{"compound": "Si5NiMo2P3O18", "space_group": "P-1, #2", "method": "ML-HSE06", "estimated minimum vertical gap between the valence and conduction bands [eV]": 3.12}
{"compound": "Ga2NaRbK4P4", "space_group": "Cmc21, #36", "method": "ML-GW (G₀W₀@r²SCAN)", "estimated minimum vertical gap between the valence and conduction bands [eV]": 2.25}
{"compound": "GaHgCl3", "space_group": "P21, #4", "method": "ML-HSE06", "estimated minimum vertical gap between the valence and conduction bands [eV]": 3.83}
{"compound": "Ag2CoTaS5", "space_group": "Pnnn, #48", "method": "ML-HSE06", "estimated minimum vertical gap between the valence and conduction bands [eV]": 1.15}
{"compound": "BaLaAlSnO6", "space_group": "P42/mmc", "method": "ML-HSE06", "estimated minimum vertical gap between the valence and conduction bands [eV]": 4.83}
{"compound": "LaPS4", "space_group": "P21/c, #14", "method": "ML-HSE06", "estimated minimum vertical gap between the valence and conduction bands [eV]": 3.42}
{"compound": "KHS", "space_group": "Amm2", "method": "ML-r²SCAN+rVV10", "estimated minimum vertical gap between the valence and conduction bands [eV]": 3.55}
{"compound": "SnRaAg2F8", "space_group": "P2/m, #10", "method": "ML-r2SCAN", "estimated minimum vertical gap between the valence and conduction bands [eV]": 2.03}
{"compound": "Cl4Xe3O10F14", "space_group": "P-1, #2", "method": "ML-r²SCAN+rVV10", "estimated minimum vertical gap between the valence and conduction bands [eV]": 2.98}
{"compound": "ScAgMgF6", "space_group": "P42nm, #102", "method": "ML-HSE06", "estimated minimum vertical gap between the valence and conduction bands [eV]": 5.20}
{"compound": "Mg5GeO4", "space_group": "Pbcn, #60", "method": "ML-r2SCAN", "estimated minimum vertical gap between the valence and conduction bands [eV]": 0.85}
{"compound": "Ca12TiO20", "space_group": "P-4, #81", "method": "ML-HSE06", "estimated minimum vertical gap between the valence and conduction bands [eV]": 4.51}
{"compound": "WTiCs2O6", "space_group": "Imma, #74", "method": "ML-HSE06", "estimated minimum vertical gap between the valence and conduction bands [eV]": 4.53}
{"compound": "NaGa3O8", "space_group": "Pnnm", "method": "ML-HSE06", "estimated minimum vertical gap between the valence and conduction bands [eV]": 4.44}
{"compound": "MoAs2O7", "space_group": "P3, #143", "method": "ML-r²SCAN+U", "estimated minimum vertical gap between the valence and conduction bands [eV]": 2.39}
{"compound": "Co3Mg2K5F17", "space_group": "P-1, #2", "method": "ML-r²SCAN+U", "estimated minimum vertical gap between the valence and conduction bands [eV]": 0.76}
{"compound": "ScGe3N5", "space_group": "Pmma, #51", "method": "ML-HSE06", "estimated minimum vertical gap between the valence and conduction bands [eV]": 3.17}
{"compound": "BiO2", "space_group": "C2, #5", "method": "ML-r²SCAN+rVV10", "estimated minimum vertical gap between the valence and conduction bands [eV]": 1.60}
{"compound": "Sc2Zr3Hf3N10", "space_group": "C2221, #20", "method": "ML-HSE06", "estimated minimum vertical gap between the valence and conduction bands [eV]": 1.25}
{"compound": "NbBa2F6", "space_group": "P21/c, #14", "method": "ML-HSE06", "estimated minimum vertical gap between the valence and conduction bands [eV]": 2.52}
{"compound": "VLiLa2O6", "space_group": "P2/c, #13", "method": "ML-HSE06", "estimated minimum vertical gap between the valence and conduction bands [eV]": 4.09}
{"compound": "Ga2Ge2BiPO10", "space_group": "Pnma", "method": "ML-HSE06", "estimated minimum vertical gap between the valence and conduction bands [eV]": 4.65}
{"compound": "NaB3Se5", "space_group": "Pna21, #33", "method": "ML-r2SCAN", "estimated minimum vertical gap between the valence and conduction bands [eV]": 2.94}
{"compound": "CuInP2O6", "space_group": "R-3, #148", "method": "ML-HSE06", "estimated minimum vertical gap between the valence and conduction bands [eV]": 3.53}
{"compound": "DyCsSb2S5", "space_group": "Pnma, #62", "method": "ML-HSE06", "remark": "4f levels left out", "estimated minimum vertical gap between the valence and conduction bands [eV]": 2.23}
{"compound": "Sb4TeS5", "space_group": "P21/c, #14", "method": "ML-HSE06", "estimated minimum vertical gap between the valence and conduction bands [eV]": 1.45}
{"compound": "TiSc2Ag2S6", "space_group": "P-31m, #162", "method": "ML-HSE06", "estimated minimum vertical gap between the valence and conduction bands [eV]": 1.49}
{"compound": "In8Cu4CsP3Te12", "space_group": "I-4, #82", "method": "ML-r2SCAN", "estimated minimum vertical gap between the valence and conduction bands [eV]": 0.60}
{"compound": "HfZnSe3", "space_group": "P4332, #212", "method": "ML-r²SCAN+rVV10", "estimated minimum vertical gap between the valence and conduction bands [eV]": 1.19}
{"compound": "C7H20FO2PSi2", "space_group": "P-1", "method": "ML-r²SCAN+rVV10", "estimated minimum vertical gap between the valence and conduction bands [eV]": 5.95}
{"compound": "Pr2GeCoO6", "space_group": "P21/c", "method": "ML-HSE06", "remark": "4f levels left out", "estimated minimum vertical gap between the valence and conduction bands [eV]": 4.41}
{"compound": "Ga3GeSbAs2", "space_group": "Pmn21, #31", "method": "ML-r²SCAN+rVV10", "estimated minimum vertical gap between the valence and conduction bands [eV]": 0.50}